About these data: all values are estimated by a machine-learned model of the named method and are neither calculated nor measured. Some random noise has been added.

Turning to Te substituting for O with an extra Hf atom between lattice sites as its nearest neighbour in litharge-type SnO, the surrogate HSE06 complex binding energy (sum of the two neutral formation energies minus that of the neutral pair) amounts to -1.06 eV.
[surrogate HSE06] The pair binding strength (energy by which the neutral pair lies below its separate neutral constituents) for the 1NN complex of Cd on the Sn sublattice with one Cl atom in place of a host O atom in SnO2 is 3.4 eV.
With surrogate r2SCAN, the relaxed adhesion energy (work per area to split the interface, minimized over which surface keeps the impurity) for Ni(111) bonded to rutile-type RuO2(100) with a sheet density of 1.4e15 Cr atoms per cm² in between (remark: not checked against measurements) is 3.90 J/m².
The pair binding energy (neutral charge states, negative if unbound) that surrogate HSE06 assigns to a pair of adjacent defects in Ge comprising C at an interstitial site and an extra Pt atom between lattice sites is about 1.19 eV.
With the surrogate HSE06 functional, the stepwise interstitial binding energy for a single Ni interstitial held at a complex of one vacancy and one Al on adjoining lattice sites in silicon (remark: all defects neutral) works out to 2.3 eV.
For reference, the surrogate r2SCAN relaxed separation energy per unit area for the Pd(001)/RuO2(110) (rutile structure) junction incorporating an amount of C equivalent to 2/3 ML (remark: not checked against measurements) is about 1.65 J/m².
The surrogate r2SCAN relaxed interfacial work of separation for Au(111) on rutile-type SnO2(110) with a sheet density of 1.4e15 B atoms per cm² where the two meet (remark: not checked against measurements) is about 1.36 J/m2.
Applied to a vacancy with one N and three Sn on neighbouring lattice sites in Ge, surrogate HSE06 gives the full dissociation energy (cost of separating the cluster into a vacancy and individual dopants, all neutral) as 3.2 eV.
Checked the surrogate r2SCAN+rVV10 relaxed adhesion energy (work per area to split the interface, minimized over which surface keeps the impurity) for a film of Sn(100) on LaOBr(001) (matlockite structure) with B at an areal density of 10.7 nm^-2 at the interface (remark: this method failed a lab check: a work of adhesion's change between two substrates) and got 0.4 J/m².
Surrogate r2SCAN | the Li_i defect at the junction of Au (fcc) and Si(111) (remark: an idealized interface) | interface segregation energy (lowest-energy interface site minus semiconductor bulk site) | about -1.78 eV
Going by surrogate r2SCAN, the bulk-to-interface transfer energy (dopant energy at the best interface site minus that in the semiconductor) for Hf at an interstitial site at the boundary between Si(001) and a film of amorphous Zr0.6Tm0.4O1.54N0.17 (remark: an idealized interface; a learned potential made the glass) should be -8.4 eV.
We consider Rh(111)/Ga2O3(010) (β-gallia structure) with 3.6e14 atoms/cm² of N between film and substrate (remark: not checked against measurements), for which the surrogate r2SCAN impurity-modified work of separation is about 1.17 J/m².
This section concerns ZnS with substitutional H on the S site sitting right next to interstitial Sc, whose neutral complex binding energy in surrogate HSE06 is 2.7 eV.
Going by surrogate r2SCAN, the minimum segregation energy (interface minus semiconductor interior, at the most favourable site) for one B atom in an interstitial position at the Ge(001) face beneath a layer of Li (bcc) (remark: an idealized interface) should be -3.04 eV.
For the Ta interstitial placed at the BaGe6-on-Si(110) interface (remark: an idealized interface), we find the surrogate r2SCAN bulk-to-interface transfer energy (dopant energy at the best interface site minus that in the semiconductor) to be -0.77 eV.
For the pair stabilization energy (energy saved by combining two neutral defects into a neutral complex) for the P_O substitutional defect as a nearest neighbour of Be substituting for Sn in litharge-type SnO, the surrogate HSE06 value is 0.8 eV.
